Machine-learning estimates, not calculations

Cu3Au(100) grown on Pb(100); ML-estimated r2SCAN+rVV10; separation work 1.92 J/m^2
Ta(110) grown on LaInO3(100); ML-estimated r2SCAN+rVV10 (remark: this method failed a lab check: work of separation); separation work 3.27 J/m^2
P-6m2 WC(10-10) on I4/mmm Gd2BiO2(103); ML-estimated r2SCAN+rVV10; separation work 1.87 J/m^2
In(101) on a TaN-terminated Ta2N(10−11) substrate; ML-estimated r2SCAN+rVV10 (remark: this method has passed no lab check, and failed one on pairs that react); ideal work of separation (W_sep) 1.86 J/m^2
δ-NbN(100) grown on Ho(0001); ML-estimated r2SCAN+rVV10; separation work 2.88 J/m^2
ZrRu(100) grown on RbLuS2(10-11); ML-estimated r2SCAN+rVV10 (remark: this method failed a lab check: work of separation); separation work 1.35 J/m^2
HfRu(111) grown on AlAs(110); ML-estimated r2SCAN+rVV10 (remark: this method failed a lab check: work of separation); separation work 2.98 J/m^2
InGaSb2(100) [zincblende (110)] grown on InSe(0001) [P63/mmc]; ML-estimated r2SCAN+rVV10; separation work 0.18 J/m^2
HoMg(100) grown on RhSi(110); ML-estimated r2SCAN+rVV10; separation work 3.32 J/m^2
Fm-3m BaF2(110) on Fddd Sc2Se3(001); ML-estimated r2SCAN+rVV10; separation work 0.96 J/m^2
Ca2SnO4(010) grown on RbGeI3(110); ML-estimated r2SCAN+rVV10; separation work 0.55 J/m^2
AlB2(0001) grown on ScB12(110); ML-estimated r2SCAN+rVV10; separation work 3.15 J/m^2
LaS(100) grown on Er(10-10); ML-estimated r2SCAN+rVV10; separation work 1.34 J/m^2
Cmc21 Ge2ON2(100) on P63/mmc K3P(0001); ML-estimated r2SCAN+rVV10; separation work 2.02 J/m^2
LaCd(111) grown on ScSi(001); ML-estimated r2SCAN+rVV10; separation work 1.88 J/m^2
WB(001) grown on KNdTe2(10-14); ML-estimated r2SCAN+rVV10 (remark: this method failed a lab check: work of separation); separation work 1.03 J/m^2
BaBiO3(111) grown on PbSe(110); ML-estimated r2SCAN+rVV10; separation work 0.82 J/m^2
Pm-3m VIr3(111) on Fm-3m Cu(111); ML-estimated r2SCAN+rVV10; separation work 3.99 J/m^2
ThN(100) grown on ZrGe2(001); ML-estimated r2SCAN+rVV10; separation work 2.1 J/m^2
NbO(100) grown on NbRuSb(110); ML-estimated r2SCAN+rVV10 (remark: this method failed a lab check: work of separation); separation work 3.23 J/m^2
MgO(100) grown on KCl(100); ML-estimated r2SCAN+rVV10; separation work 0.27 J/m^2
CrSb(10-10) grown on Zr3Te(110); ML-estimated r2SCAN+rVV10; separation work 3.01 J/m^2
LaCu2(0001) grown on MnS(100); ML-estimated r2SCAN+rVV10 (remark: this method failed a lab check: work of separation); separation work 1.44 J/m^2
Ibam V6Si5(010) on P4/mbm Hf3Ge2(110); ML-estimated r2SCAN+rVV10; separation work 4.07 J/m^2